# Neural-network predictions for known or invented materials (not first-principles results)

monolayer GeS on CoSi2(110) by ML-r²SCAN+rVV10 with HSE06 band edges (remark: this method failed a lab check) => φBn 1.23 eV
La0.5Bi0.5Al0.75Sc0.25O3/Ca0.5Pb0.5Sn0.25Ti0.75O3 heterostructure, coherently strained to (001)-oriented SrTiO3 by an ML model of a dielectric-dependent hybrid + SOC (remark: this method failed a lab check) => valence-band offset (La0.5Bi0.5Al0.75Sc0.25O3 minus Ca0.5Pb0.5Sn0.25Ti0.75O3) -0.87 eV
Ti2Pt6Zn (space group C2/m) by ML-r2SCAN => bare plasma frequency ωpl 3.18 eV
AgMn2Br5 (101) (space group I4/mcm), from the bulk band edges by ML-r²SCAN+rVV10 => valence band maximum below the vacuum level 6.58 eV
a-Al2O3–crystalline Sn3VN4 interface, interfacial oxygen 4.5 nm⁻² by ML-r2SCAN (remark: a learned potential made the glass) => unrelaxed work of separation 2.68 J m-2
ScNbO4 (space group C2/c), oxygen vacancy hopping, ion charge: -2, path: the easiest by ML-r²SCAN on a learned potential's paths => barrier height for migration 0.65 eV
Rb2CeCu2Se4 (space group C2/m) by ML-HSEsol => total (electronic + ionic) dielectric constant 12.0
Zn (0001)/TaN-ended Ta2N (11−21) interface by ML-r²SCAN+rVV10 (remark: this method failed a lab check) => ideal work of separation 2.55 J m-2
KLaTi2O6 (space group C2/c), evaluated at temperature T = 300 K by ML-r2SCAN => lattice contribution to thermal conductivity in the isotopically pure limit 2.48 W/(m K)
Ca4ZrCr2O12 (space group C2/m) by ML-r2SCAN => ε∞ (r2SCAN) 4.72
Sr3P2O8 (01-15) (R-3m)/InSb (100) (F-43m) heterointerface, lattice match 2 by ML-r²SCAN+rVV10 with HSE06 band edges => valence-band offset (Sr3P2O8 minus InSb) -4.25 eV
amorphous Mg53Ta24Sc23 oxide by ML-r²SCAN+rVV10 (remark: a learned potential made the glass) => Young's modulus (Y) 124 GPa
AlAs0.75P0.25/GaAs0.625Sb0.375 heterostructure, coherently strained to (001)-oriented GaAs by ML-HSE06 + SOC (remark: this method failed a lab check) => valence-band offset (AlAs0.75P0.25 minus GaAs0.625Sb0.375) -1.25 eV
NaAlSe2 (110) (space group I-42d) by ML-r²SCAN+rVV10 => specific surface energy 0.54 J m-2
RbGdIrO4 (space group Imma) by ML-r²SCAN+U => heat of formation -2.07 eV atom⁻¹
amorphous Si79Al14Sc7 oxynitride with 9% N by ML-r2SCAN (remark: a learned potential made the glass) => ΔE_form -2.78 eV atom⁻¹
amorphous 57.5Ta2O5-33.3ZrO2-9.2Al2O3 (mol%) by ML-r²SCAN+rVV10 (remark: a learned potential made the glass) => per-atom formation energy -3.16 eV atom⁻¹
a-HfO2–ReCu interface by ML-r2SCAN (remark: a learned potential made the glass) => unrelaxed work of separation 1.59 J m-2
PtCoO2/Si (110) contact, with Ge segregated at the interface by ML-r²SCAN with HSE06 band edges (remark: this method failed a lab check) => φBn 0.25 eV
Mg12In7As2P3Se15 (space group Pm) by ML-r²SCAN+rVV10 => conduction-band effective mass 0.195 m₀
Mg6As3P (space group P-3m1) by ML-r²SCAN and r²SCAN+rVV10 => high-frequency dielectric constant 8.5
Cu(111) on ZrO2(210) (polar orthorhombic hafnia structure) by ML-r²SCAN+rVV10 with HSE06 band edges => φBn 2.12 eV
Ni2Ge (101) (Pnma)/BeSe (110) (F-43m) by ML-r²SCAN+rVV10 with HSE06 band edges (remark: this method failed a lab check) => φBn 1.63 eV
SrTiO3 (space group P2_1/m) by ML-HSE06 => high-frequency dielectric constant 3.20